Estimates, from a fitted model

For each compound: ML-estimated highest zone-center phonon frequency [THz]; ML-estimated volume per atom V₀ [Å³]; ML-estimated shear modulus [GPa]; ML-estimated enthalpy of formation [eV/atom]
BaS<sub>3</sub>Os | 11.6, 21.9, 25, -1.18
CsCP<sub>0.7</sub>N<sub>0.3</sub>O | 58.9, 22.4, 8, -1.22
VCoMoO<sub>7</sub> | 29.8, 13.61, 29, -1.92
NaGaMo<sub>2</sub>O<sub>8</sub> | 28.8, 14.33, 26, -2.07
Cu<sub>2</sub>Sn<sub>3</sub>S<sub>5</sub> | 9.65, 21.6, 24, -0.43
Rb<sub>10</sub>Ti<sub>2</sub>Co<sub>3</sub>Br<sub>24</sub> | 7.60, 32.8, 7.1, -1.59
Tm<sub>4</sub>Zn<sub>3</sub>TeIr<sub>4</sub>Se<sub>16</sub> | 7.52, 22.7, 29, -1.01
W<sub>0.6</sub>S<sub>0.4</sub>O<sub>2</sub> | 32.1, 14.81, 24, -1.76
RbAlPtO<sub>4</sub> | 24.2, 15.11, 38, -1.95
SrMnH<sub>9</sub> | 63.3, 9.01, 24, -0.16
KAg2I3 | 4.39, 36.0, 5.6, -0.76
DyPtO<sub>3</sub> | 19.6, 12.20, 70, -2.29
K<sub>0.99</sub>Ca<sub>0.02</sub>FeMn<sub>0.01</sub>Zn<sub>0.01</sub>S<sub>1.98</sub> | 12.1, 24.9, 12, -0.99
Sb<sub>0.76</sub>Bi<sub>0.24</sub>SI | 9.03, 29.7, 12, -0.34
LiSr<sub>2</sub>IO<sub>6</sub> | 22.3, 12.57, 49, -2.12
MgCr<sub>2</sub>Te<sub>4</sub> (I-4) | 8.27, 27.0, 21, -0.57